Rough figures, taken from calculations and perturbed at random

## α-Al2O3 [R-3c], nearest-neighbour pair of the Ti_Al substitutional defect and the C_Al substitutional defect
approximate HSE06 results
remark: C_Al–Ti_Al(0) has rearranged away from the named sites
neutral-state association energy: 1.02 eV